Surrogate-model predictions

When Fd-3m YPt2(100) on P-3m1 SiTe2(01-11) is calculated with ML-r²SCAN+rVV10, the work of separation is 2.3 J/m².
When Fm3̄m Co₂FeAl(100) on I4/mcm diiron boride (101) is calculated with ML-r²SCAN+rVV10, the work of separation is 3.7 J/m².
We ran ML-r²SCAN+rVV10 on Fm3̄m potassium hexachloropalladate(IV) (111) on I4/m barium calcium tungstate (101) and found that its work of separation is 0.8 J/m².
When Cmcm zirconium disilicide (001) on Fm3̄m indium monotelluride (111) is calculated with ML-r²SCAN+rVV10, the work of separation is 1.1 J/m².
When Cmmm Nb₅B₆(010) on Pm3̄n Nb₃Pt(100) is calculated with ML-r²SCAN+rVV10, the work of separation is 4.8 J/m².
When P63/mcm Hf5Ge3(10-10) on Pnma SrY2O4(001) is calculated with ML-r²SCAN+rVV10 (remark: this method failed a lab check: work of separation), the work of separation is 2.1 J/m².
When Pm3̄m Pd₃Sn(110) on P4/nmm SrTiN₂(001) is calculated with ML-r²SCAN+rVV10 (remark: this method failed a lab check: work of separation), the work of separation is 2 J/m².
When Pm-3m NbIr3(111) on P63/mmc Hf(0001) is calculated with ML-r²SCAN+rVV10, the work of separation is 5.5 J/m².
We ran ML-r²SCAN+rVV10 on P3̄m1 MgBe₂N₂(0001) on 4H silicon carbide (101̄0) and found that its work of separation is 2.8 J/m².
We ran ML-r²SCAN+rVV10 on aluminum(001) on hafnium oxide (111) (baddeleyite type) (remark: this method failed a lab check: a work of adhesion's change between two substrates) and found that its work of separation is 1 J/m².
We ran ML-r²SCAN+rVV10 on Pm3̄m ErMg(110) on P3̄m1 GST(0001) (remark: this method failed a lab check: work of separation) and found that its work of separation is 2.1 J/m².
We ran ML-r²SCAN+rVV10 on R-3m Ge4As2Te7(0001) on R-3m GaGeTe(0001) and found that its work of separation is 0.3 J/m².
We ran ML-r²SCAN+rVV10 on R3m molybdenum disulfide (0001) on F4̄3m silver iodide (100) and found that its work of separation is 0.3 J/m².
When P4/mmm TiAl(101) on P-3m1 PtSe2(0001) is calculated with ML-r²SCAN+rVV10, the work of separation is 1.5 J/m².
We ran ML-r²SCAN+rVV10 on I4/mmm In(110) on I41/a CaMoO4(001) (remark: this method failed a lab check: work of separation) and found that its work of separation is 0.4 J/m².
We ran ML-r²SCAN+rVV10 on I4/m Nb4N5(100) on Pmmn TaNi3(010) and found that its work of separation is 3.3 J/m².